Machine-learning estimates, not calculations

diamond (C), defect pair of the Cl interstitial and the H interstitial | ML-estimated HSE | binding energy (positive if they attract) (Cl_i(+1) + H_i(+1) → Cl_i–H_i(+2)) 0.06 eV
hexagonal GaN, defect pair of Hf incorporated on the Ga sublattice and K incorporated on the Ga sublattice | surrogate HSE | binding energy (positive if they attract) (Fermi level at the conduction band's bottom) 1 eV
HfZrO4 in Pc, Y on Zr's site next to Zn on Zr's site, an ordered alloy | estimated HSE | binding energy (positive if they attract) (Y_Zr(-1) + Zn_Zr(-2) → Y_Zr–Zn_Zr(-3)) -0.2 eV
beta-Ga<sub>2</sub>O<sub>3</sub>, defect pair of Ca incorporated on the Ga sublattice and Si incorporated on the Ga sublattice | estimated HSE | binding energy (positive if they attract) (Ca_Ga(0) + Si_Ga(+1) → Ca_Ga–Si_Ga(+1)) 0.33 eV